A fitted model's guesses (not simulated directly).

ML-r2SCAN+rVV10 run on La8Bi2Sb4SO (Cm) finished: ω_p = 1.80 eV
ML-DFT (r2SCAN) run on ordered Hf₁.₅Zr₀.₅AlCu₂ (C2/m, No. 12) finished: ω_p = 2.94 eV
ML-r2SCAN, from the Fermi surface run on Sb5Te4 (P-3m1) finished: mean free-carrier plasma frequency ω_pl = 3.57 eV
an ML model of the bands' velocities (r2SCAN, with PBEsol's spin-orbit correction) run on ordered Hf₀.₈Ti₀.₂C (I4/m, No. 87) finished: Drude plasma frequency calculated with r2SCAN = 3.42 eV
ML-DFT (r2SCAN) run on Sc₃Pt₂Ru (P4/mmm, No. 123) finished: ω_p = 5.27 eV
ML-r2SCAN, from the Fermi surface run on La₅SnS₄ (I4/m, No. 87) finished: mean free-carrier plasma frequency ω_pl = 3.66 eV
ML-DFT (r2SCAN) run on Fe2CoRh (F-43m) finished: ω_p = 5.89 eV
ML-DFT (r2SCAN) run on Au₈Sn₃Bi₃ (C2/m, No. 12) finished: ω_p = 4.66 eV